Task: estimate the ML-r2SCAN+rVV10 result for TiMn7V21P29 (Amm2).
Answer: estimated band gap 0.0 eV

Q: What does ML-DFT (r2SCAN) give for MoRh5 (P-62m)?
A: The estimated band gap is 0.0 eV.

Task: estimate the ML-DFT (r2SCAN) result for Sr3SiO5 (P21/m).
Answer: estimated band gap 4.4 eV

Q: What does ML-DFT (r2SCAN) give for KAuSb (F-43m)?
A: The estimated band gap is 0.0 eV.

Task: estimate the ML-DFT (r2SCAN) result for MnCdS2 (I-42d).
Answer: estimated band gap 2.0 eV

Q: What does ML-DFT (r2SCAN) give for FePd4B (P6/mmm)?
A: The estimated band gap is 0.0 eV.

Q: What does ML-DFT-PBEsol give for Ba2CaMgNbIn2Pd8 (P4/mmm)?
A: The estimated band gap is 0.0 eV.

Q: What does ML-DFT (r2SCAN) give for MnPb2WO6 (R3)?
A: The estimated band gap is 1.6 eV.

Task: estimate the ML-r2SCAN+rVV10 result for Cs8Na3Th3As3S20 (C2/m).
Answer: estimated band gap 1.4 eV

Task: estimate the ML-r2SCAN+rVV10 result for K2CaCeSe4 (P2/m).
Answer: estimated band gap 1.0 eV

Q: What does ML-DFT (r2SCAN) give for Tl3AgCr4S14 (C2/c)?
A: The estimated band gap is 0.6 eV.

Q: What does ML-DFT (r2SCAN) give for Y3Mn3TlSiS10 (P63)?
A: The estimated band gap is 1.7 eV.

Task: estimate the ML-r2SCAN+rVV10 result for In2C4As2N2H16S7 (C2/c).
Answer: estimated band gap 3.0 eV

Q: What does ML-DFT (r2SCAN) give for W3Mn2B4 (Imm2)?
A: The estimated band gap is 0.0 eV.

Task: estimate the ML-DFT (r2SCAN) result for BaCa2B6C6 (P21/c).
Answer: estimated band gap 0.4 eV

Task: estimate the ML-DFT (r2SCAN) result for La4AlSb3 (Pm-3m).
Answer: estimated band gap 0.0 eV